Neural-network predictions for materials that may not exist (not calculations):

crystal  space group  case  functional  result
tetragonal AlInAs2 (112) [zincblende (110)]/cubic BaSnO3 (100) heterojunction  -  -  ML-r2SCAN+rVV10 with HSE06 band edges  E_c(AlInAs2) - E_c(BaSnO3) 1.29 eV
Hf4ZnN2  Cmcm  -  ML-DFT-r2SCAN  root mean square (RMS) electron velocity on the Fermi surface 4.86 ×10⁵ m/s
GdScCu2O2Se2  P4mm  -  ML-DFT-r2SCAN  c-axis hole effective mass 3.3 m_e
calcium ferrite  Pnma  at 300 kelvin  ML-r2SCAN+U  percentage of the inverse lifetime of heat-carrying phonons due to four-phonon collisions 5.13
CsBr2F  P4/mmm  -  ML-r2SCAN, of the electrons alone, at long wavelengths  birefringence 0.588
Ba7SnCr8F40  P1  -  ML-r2SCAN+U  maximum local magnetic moment 2.51 μ_B
hexagonal HoPdAl  -  -  ML-DFT-r2SCAN  ρλ along the most favorable axis 8.8 ×10⁻¹⁶ Ω m²
BiCd2PO6(011) slab  P-1  -  ML-DFT-r2SCAN  filled surface-state position with respect to the VB maximum 0.246 eV
Na3AgAsP3O12  Pnma  -  ML-DFT-HSE06  predicted SOC-corrected band gap 4.37 eV
Gd3Ta15Ge16Ir2  P1  -  ML-DFT-r2SCAN  energetic preference for ferromagnetism over the lowest-lying alternative ordering -1 meV per magnetic atom
BaSr2AlIn2Ga3O12  P-1  -  ML-r2SCAN and r2SCAN+rVV10  ω_LO,max 826 cm⁻¹
InSn4Te8  C2/m  -  ML-r2SCAN+rVV10  ρ_calc 6.24 g/cc